Estimates, from a fitted model

# ML-estimated total thermal conductivity [W/(m K)]; ML-estimated volume per atom [Å³]; ML-estimated bulk modulus [GPa]
PbCd(CO₃)₂: 1.7, 12.57, 81
YPtO: 19, 15.88, 161
Cs₄SnCl₆: 0.33, 37.5, 12.4
cubic Al₃SbP₂ (F4̄3m, No. 216): 21, 23.0, 79
NiSn₂S₄: 1.6, 20.6, 40.7
NdLaO3: 2.2, 16.03, 132
Nb2Se3O14: 3.6, 14.17, 29.3
Mg₂Ge₀.₀₈Si₀.₉₂: 4.9, 21.4, 55